Estimated by a model fitted to DFT

compound; theory; remark; ideal work of separation [J m-2]
orthorhombic perovskite-type CaZrO₃ (001)/Hf (0001) interface; ML-predicted r2SCAN+rVV10; this method failed a lab check: a work of adhesion's change between two substrates; 2.3
I4/m Ti5Te4(110) on Pnma HfSi(001); ML-predicted r2SCAN+rVV10; -; 1.6
R-3m RbHoS2(0001) on Amm2 BaTiO3(100); ML-predicted r2SCAN+rVV10; -; 0.5
Ru (101̄1) on a NbP (101) substrate; ML-predicted r2SCAN+rVV10; -; 4.9
VIr₃ (100) on a NbB₂ (0001) substrate; ML-predicted r2SCAN+rVV10; -; 6.7
Cr₂AlC (0001) on a Fe (110) substrate; ML-predicted r2SCAN+rVV10; -; 5.7
rock salt-type BaO (110)/Os (0001) interface; ML-predicted r2SCAN+rVV10; this method failed a lab check: a work of adhesion's change between two substrates; 1.2
CrI₃ (0001) on a LaOF (101) substrate; ML-predicted r2SCAN+rVV10; -; 0.3
P-421c Pd4S(110) on Pnma NaMgF3(001); ML-predicted r2SCAN+rVV10; this method failed a lab check: work of separation; 0.7
C2/m Nb2Se(001) on P2/c MgWO4(110); ML-predicted r2SCAN+rVV10; this method failed a lab check: work of separation; 0.8
BiOF (001) on a Sr₂Si (001) substrate; ML-predicted r2SCAN+rVV10; -; 0.8
Au (111) on a K₂SO₄ (100) substrate; ML-predicted r2SCAN+rVV10; this method failed a lab check: work of separation; 0.3
Fm-3m Fe3Si(111) on Fm-3m LaH2(111); ML-predicted r2SCAN+rVV10; -; 2.6
BaO₂ (001) on a Cu₂CdSnS₄ (001) substrate; ML-predicted r2SCAN+rVV10; -; 0.5
YGe₃ (010) on a Na (100) substrate; ML-predicted r2SCAN+rVV10; -; 1.2
ZrC (100) on a BAs (110) substrate; ML-predicted r2SCAN+rVV10; this method failed a lab check: work of separation; 2.1
P63/mmc Li3As(10-10) on I4/mmm Ca4As2O(101); ML-predicted r2SCAN+rVV10; -; 1
CuZn(110) on HfGeO4(112) (scheelite structure); ML-predicted r2SCAN+rVV10; this method failed a lab check: a work of adhesion's change between two substrates; 1.5
Tl (0001) on a HfB₂ (101̄1) substrate; ML-predicted r2SCAN+rVV10; -; 1.6
I-42d CuGaSe2(101) on R-3m SrCN2(11-20); ML-predicted r2SCAN+rVV10; -; 0.8
K₂S (111) on an AgI (111)B substrate; ML-predicted r2SCAN+rVV10; -; 0.5
RuSi (110) on a BeS (110) substrate; ML-predicted r2SCAN+rVV10; -; 1.6
B-terminated aluminium diboride-type ScB₂ (0001)/Cu₃Au (111) interface; ML-predicted r2SCAN+rVV10; this method has passed no lab check, and failed one on pairs that react; 3.8
P42/mnm TaO2(100) on Fm-3m Co2MnGe(110); ML-predicted r2SCAN+rVV10; -; 1.5